Surrogate-model predictions

Task: estimate the estimated r2SCAN+rVV10 result for Fm-3m Rh(100) on top of P6_3/mmc ScTe(10-11).
Answer: work of separation per unit area 3.84 J/m²

Task: estimate the estimated r2SCAN+rVV10 result for Pm-3m NbO(100) on top of Fm-3m Pb(110).
Answer: work of separation per unit area 2.03 J/m²

Task: estimate the estimated r2SCAN+rVV10 result for Fm-3m Cu(111) on top of P4_12_12 TeO2(110) (remark: this method failed a lab check: work of separation).
Answer: work of separation per unit area 0.82 J/m²

Task: estimate the estimated r2SCAN+rVV10 result for P6_3/mmc Ru(0001) on top of I4/mmm Ba2ZnN2(110) (remark: this method failed a lab check: work of separation).
Answer: work of separation per unit area 2.2 J/m²

Q: What does estimated r2SCAN+rVV10 give for R-3m KLaTe2(10-11) on Fm-3m PbS(110)?
A: The work of separation per unit area is 0.42 J/m².

Q: What does estimated r2SCAN+rVV10 give for Fm-3m LaMg3(110) on top of Pm-3m VIr3(110)?
A: The work of separation per unit area is 3.99 J/m².

Task: estimate the estimated r2SCAN+rVV10 result for the Pd(001)/HfN(110) (rock salt type) interface (remark: this method has passed no lab check, and failed one on pairs that react).
Answer: interface separation energy 4.66 J/m²

Task: estimate the estimated r2SCAN+rVV10 result for the Al3Sc(111)/VC(001) (rock salt type) interface (remark: this method has passed no lab check, and failed one on pairs that react).
Answer: interface separation energy 2.25 J/m²

Task: estimate the estimated r2SCAN+rVV10 result for P6_3/mmc C(0001) on top of Pm-3m TmMg(100).
Answer: work of separation per unit area 1.54 J/m²

Task: estimate the estimated r2SCAN+rVV10 result for Pmmn Cu3Al(021) on top of I4_1/amd Sn(110).
Answer: work of separation per unit area 1.84 J/m²

Task: estimate the estimated r2SCAN+rVV10 result for Pnma Ni2Si(101) on top of I-42d CuPN2(100) (remark: this method failed a lab check: work of separation).
Answer: work of separation per unit area 2.99 J/m²

Task: estimate the estimated r2SCAN+rVV10 result for Pm-3m LaPd3(110) on Fm-3m HfO2(110) (remark: this method failed a lab check: work of separation).
Answer: work of separation per unit area 1.57 J/m²